ML-r²SCAN+U gives Cu3B7O13I (F-43c, #219) (remark: without LO-TO splitting) a highest zone-center phonon frequency of 1259 cm-1.
ML-HSE06 gives Zr5MoO13 (C2, #5) (remark: without LO-TO splitting) a highest zone-center phonon frequency of 858 cm-1.
ML-r2SCAN gives the Rb3Ga4 (001) surface (Immm, #71) a work function of 1.69 eV.
ML-r²SCAN+rVV10 predicts that GeSb2As (R3m, #160) has a plasma frequency of 5.69 eV.
ML-r²SCAN+rVV10 gives BaGe7P12 (R-3) (remark: without LO-TO splitting) a highest zone-center phonon frequency of 441 cm-1.
ML-r2SCAN gives Ba9Bi6Te17S (R-3c, #167) a formation energy of -1.29 eV/atom.
ML-r²SCAN+rVV10 predicts that I4/mmm Ba2PbO4(001) on P4/nmm TmOI(001) (remark: this method failed a lab check) has a work of separation of 0.29 J/m².
ML-HSE06 gives the (1-12) surface of Li4TeSeS6 (P-1) (from the bulk band edges) an ionization energy of 5.96 eV.
ML-r²SCAN+rVV10 gives Fm-3m YSe(100) on C2/c V2Se9(110) (remark: this method failed a lab check) a work of separation of 1.44 J/m².
ML-HSE06 gives Y3Cd3Cu9BiO24 (P2_1/c, #14) an electronic permittivity of 6.72.
ML-r2SCAN gives WB2 on CdZnTe2(110) an interface energy of 1.83 J/m².
an ML model of a learned potential gives non-crystalline germanium-antimony-tellurium-selenium (6 at.% Ge, 28 at.% Sb, 13 at.% Te and 53 at.% Se) a density of 5.07 g/cm³.
ML-HSE06+SOC gives the GaSb0.9375As0.0625/AlSb0.25As0.75 heterojunction on InP(001) (remark: this method failed a lab check) a hole barrier from the first layer into the second of 1.02 eV.
an ML model of a dielectric-dependent hybrid+SOC predicts that KTaO3/SrZrO3 on KTa0.25Nb0.75O3(001) (remark: this method failed a lab check) has an electron barrier from the first layer into the second of 1.91 eV.
ML-r2SCAN predicts that a pair of Ca_Au and Au_Ca antisite defects in CaPd2Au4 (I4/mmm, #139) (charge: 0) has an energy to exchange two nearby atoms of 1.78 eV.
ML-r²SCAN with HSE06 band edges gives F on S's site in Tb3CuSnS7 (P63) (in the growth that favours it most) (remark: further charges may be stable) a formation energy with Fermi level in mid gap of 1.42 eV.
ML-r2SCAN predicts that Zr in Ru at 800 K has a free energy of segregation to grain boundaries of -0.61 eV.
ML-r²SCAN+rVV10 predicts that amorphous Al54Si46 oxynitride with 71% N (remark: a learned potential made the glass) has a density of 3.06 g/cm³.
ML-r2SCAN predicts that Ca7SnSi16O40 (C2, #5) has an electronic permittivity by r2SCAN of 2.94.
ML-HSE06+SOC predicts that AlP0.8125Sb0.1875/Al0.625Ga0.375As0.5625P0.4375 on InP(001) (remark: this method failed a lab check) has a hole barrier from the first layer into the second of 0.00 eV.
ML-r²SCAN+rVV10 predicts that monolayer SnSe2 on Co(0001) has a unrelaxed work of separation of 3.30 J/m².
ML-HSE06 predicts that interstitial O in MgNiO2 (P3m1) (remark: further charges may be stable) has a transition level above valence band (+1/0) of 0.45 eV.
ML-r2SCAN gives Ba4SrAlGa5 (P4/mmm, #123) a shear modulus of 19.1 GPa.
ML-HSE06 gives NaFeBr4 (Pnma, #62) an electronic permittivity of 3.24.